Estimates for ideal, clean interfaces

According to ML-predicted r2SCAN+rVV10, LaMg2(111) [Fd-3m] grown on ZrB12(111) [Fm-3m] has an interface separation energy of 4.58 J/m2.

At the ML-predicted r2SCAN+rVV10 level, TaN(100) [Fm-3m] grown on AgCu2PS4(010) [Pmn2_1] (remark: this method failed a lab check: work of separation) shows an interface separation energy of 1.06 J/m2.

At the ML-predicted r2SCAN+rVV10 level, Fm-3m Pt(111) on P63/mcm Hf5Ge3(10-10) shows an interface separation energy of 5.49 J/m2.

At the ML-predicted r2SCAN+rVV10 level, Sn(110) [I4_1/amd] grown on SmRh(111) [Pm-3m] shows an interface separation energy of 2.82 J/m2.

At the ML-predicted r2SCAN+rVV10 level, W(110) [Im-3m] grown on BiPO4(10-10) [P3_121] (remark: this method failed a lab check: work of separation) shows an interface separation energy of 1.68 J/m2.

According to ML-predicted r2SCAN+rVV10, VNi3(001) [I4/mmm] grown on NaF(100) [Fm-3m] (remark: this method failed a lab check: work of separation) has an interface separation energy of 0.56 J/m2.

At the ML-predicted r2SCAN+rVV10 level, PrPt2(111) [Fd-3m] grown on Pt(110) [Fm-3m] shows an interface separation energy of 4.68 J/m2.

According to ML-predicted r2SCAN+rVV10, Cmcm YGe(001) on I4/mmm ZrAl3(001) has an interface separation energy of 1.85 J/m2.